Learned estimates of DFT results for materials that may not exist (not first-principles results)

compound; space group; system; functional; defect formation energy E_form of a closely spaced antisite pair [eV]
scandium gallium nitride ScGa7N8; Cm; Ga–Sc antisite pair, charge: 0; ML-r2SCAN; -0.50
As3Ga13; P1; As–Ga antisite pair, charge: 0; ML-r2SCAN; 0.92